Learned estimates of DFT results (not first-principles results)

With ML-r²SCAN with HSE06 band edges, we obtain for Zr3Si2 on SiGe(110) (remark: this method failed a lab check) an n-type Schottky barrier of 0.5 eV.

Calculations on a Mo3Ge contact on CdS(0001) with ML-r²SCAN with HSE06 band edges (remark: this method failed a lab check) yield an n-type Schottky barrier of 0.0 eV.